a-Ge18Si17As11Se54 by ML-r2SCAN+D3 (remark: a learned potential made the glass) → E_form -0.22 eV per atom
a-Ge8As5Sb21Se66 by ML-r2SCAN+D3 (remark: a learned potential made the glass) → E_form -0.14 eV per atom
a-Ga9Ge17Se46S28 by ML-r2SCAN+D3 (remark: a learned potential made the glass) → E_form -0.22 eV per atom
a-Ge10Sb26Te37Se27 by ML-r2SCAN+D3 (remark: a learned potential made the glass) → E_form -0.06 eV per atom
amorphous 30.7La2O3·26.8Al2O3·42.5SiO2 by ML-r2SCAN meta-GGA (remark: a learned potential made the glass) → E_form -3.35 eV per atom
a-Si0.81Ta0.19O1.824N0.18 by ML-r2SCAN meta-GGA (remark: a learned potential made the glass) → E_form -2.70 eV per atom
a-Ge14As12Se74 by ML-r2SCAN+D3 (remark: a learned potential made the glass) → E_form -0.06 eV per atom
amorphous Si90Ta10 oxynitride with 6% N by ML-r2SCAN meta-GGA (remark: a learned potential made the glass) → E_form -2.77 eV per atom
a-Al5Ge61Te19Se15 by ML-r2SCAN+D3 (remark: a learned potential made the glass) → E_form -0.05 eV per atom
a-Te0.74La0.18Ti0.08O1.015N0.596 by ML-r2SCAN meta-GGA (remark: a learned potential made the glass) → E_form -1.39 eV per atom
a-Sb39Se61 by ML-r2SCAN+D3 (remark: a learned potential made the glass) → E_form -0.18 eV per atom
a-Si9As10Te19S62 by ML-r2SCAN+D3 (remark: a learned potential made the glass) → E_form -0.14 eV per atom
amorphous Si53Sc40Ti7 oxynitride with 27% N by ML-r2SCAN meta-GGA (remark: a learned potential made the glass) → E_form -2.67 eV per atom
amorphous Si88Al7La5 oxide by ML-r2SCAN meta-GGA (remark: a learned potential made the glass) → E_form -2.97 eV per atom
amorphous 30.7Ta2O5·47.1SiO2·22.2ZrO2 by ML-r2SCAN meta-GGA (remark: a learned potential made the glass) → E_form -3.00 eV per atom
a-Si0.54Al0.33Y0.09Ti0.04O0.952N0.559 by ML-r2SCAN meta-GGA (remark: a learned potential made the glass) → E_form -2.32 eV per atom
a-La0.51Si0.43Ta0.06O1.427N0.232 by ML-r2SCAN meta-GGA (remark: a learned potential made the glass) → E_form -3.10 eV per atom
amorphous Si40Ni37La12Mg11 oxide by ML-r2SCAN meta-GGA (remark: a learned potential made the glass) → E_form -2.79 eV per atom
amorphous Al37Sr28Ta21Si14 oxide by ML-r2SCAN meta-GGA (remark: a learned potential made the glass) → E_form -3.16 eV per atom
amorphous Si63Sr37 oxynitride with 35% N by ML-r2SCAN meta-GGA (remark: a learned potential made the glass) → E_form -2.41 eV per atom
amorphous As25Se60O15 by ML-r2SCAN+D3 (remark: a learned potential made the glass) → E_form -0.16 eV per atom
a-Si27As27S46 by ML-r2SCAN+D3 (remark: a learned potential made the glass) → E_form -0.35 eV per atom
a-Ge30Te20Se50 (at.%) by ML-r2SCAN+D3 (remark: a learned potential made the glass) → E_form -0.10 eV per atom
amorphous Si53Y27Mg20 oxide by ML-r2SCAN meta-GGA (remark: a learned potential made the glass) → E_form -3.18 eV per atom
amorphous 77.3GeO2·22.7Ta2O5 by ML-r2SCAN meta-GGA (remark: a learned potential made the glass) → E_form -2.44 eV per atom
a-As16Sb23Se22S39 by ML-r2SCAN+D3 (remark: a learned potential made the glass) → E_form -0.12 eV per atom
amorphous As15Ga9Te76 by ML-r2SCAN+D3 (remark: a learned potential made the glass) → E_form 0.03 eV per atom
a-As26Te74 by ML-r2SCAN+D3 (remark: a learned potential made the glass) → E_form 0.12 eV per atom
a-Si0.5Y0.43Ti0.07O1.53N0.17 by ML-r2SCAN meta-GGA (remark: a learned potential made the glass) → E_form -3.12 eV per atom
a-Si0.91Y0.09O1.623N0.221 by ML-r2SCAN meta-GGA (remark: a learned potential made the glass) → E_form -2.71 eV per atom
amorphous S66Sc34 oxynitride with 13% N by ML-r2SCAN meta-GGA (remark: a learned potential made the glass) → E_form -2.42 eV per atom
amorphous Si91La9 oxide by ML-r2SCAN meta-GGA (remark: a learned potential made the glass) → E_form -2.99 eV per atom